Machine-learning estimates, not calculations

AlN (aluminium nitride), defect pair of iron on the aluminum site and hafnium on the aluminum site
functional: estimated HSE06
pairing energy (positive = bound) for Fe_Al′ + Hf_Al• ⇌ (Fe_Al-Hf_Al)×: 0.87 eV

zinc-blende boron monoarsenide, interstitial beryllium (Be_i) diffusion, 2+ charge state
functional: ML-predicted r²SCAN
migration barrier: 1.03 eV

zinc-blende CdTe [F-43m], Ag on Cd's site next to P on Te's site
functional: ML-estimated HSE06
remark: shallow levels aren't counted
E_CBM - E(-1/-2): 0.92 eV

zinc-blende Si0.5Ge0.5 [F-43m, No. 216], defect pair of tin on the germanium site and interstitial vanadium, an ordered alloy
functional: surrogate HSE06
pairing energy (positive = bound) for Sn_Ge× + vanadium_i• ⇌ (Sn_Ge-vanadium_i)•: 0.2 eV

β-Ga2O3 [C2/m], W on Ga's site next to Zn on Ga's site
functional: ML-estimated HSE06
pairing energy (positive = bound) for W_Ga• + Zn_Ga′ ⇌ (W_Ga-Zn_Ga)×: 0.49 eV

monoclinic ZrO2 [P21/c], Be on Zr's site next to Sb on Zr's site
functional: ML-predicted HSE06
pairing energy (positive = bound) for Be_Zr× + Sb_Zr• ⇌ (Be_Zr-Sb_Zr)•: 0.43 eV

monoclinic hafnium(IV) oxide, defect pair of interstitial nitrogen and interstitial nitrogen
functional: ML-estimated HSE06
pairing energy (positive = bound) for N_i′′′ + N_i′ ⇌ (N_i-N_i)′′′′: -0.04 eV

ordered zinc-blende In0.5Ga0.5As, interstitial silicon (Si_i) diffusion, neutral charge state
functional: ML-estimated HSE06
migration barrier: 0.58 eV

h-boron nitride, defect pair of gallium on the boron site and lithium on the boron site
functional: estimated HSE06
remark: shallow levels aren't counted
E(+1/0) - E_VBM: 0.71 eV

alpha-SnO [P4/nmm], P on Sn's site next to interstitial N
functional: surrogate HSE06
pairing energy (positive = bound) for neutral defects: 1.78 eV

beta-trisilicon tetranitride, defect pair of magnesium on the silicon site and interstitial potassium
functional: surrogate HSE06
pairing energy (positive = bound) for Mg_Si× + K_i• ⇌ (Mg_Si-K_i)•: 0.84 eV

ZnSe (zinc monoselenide), defect pair of gallium on the zinc site and sulfur on the selenium site
functional: ML-predicted HSE06
pairing energy (positive = bound) for neutral defects: 0.14 eV

GaAs (gallium monoarsenide), defect pair of indium on the gallium site and interstitial carbon
functional: ML-HSE06
pairing energy (positive = bound) for In_Ga× + C_i× ⇌ (In_Ga-C_i)×: 0.17 eV

AlAs (aluminium arsenide), defect pair of fluorine on the arsenic site and interstitial oxygen
functional: estimated HSE06
pairing energy (positive = bound) for F_As•• + O_i× ⇌ (F_As-O_i)••: 0.81 eV

cuprite (red copper oxide), defect pair of aluminum on the copper site and germanium on the copper site
functional: ML-estimated HSE06
pairing energy (positive = bound) for Fermi energy at the valence band edge: -1.39 eV

sapphire (aluminum(III) oxide), defect pair of carbon on the oxygen site and interstitial copper
functional: estimated HSE06
remark: shallow levels aren't counted
E(+3/+1) - E_VBM: 2.27 eV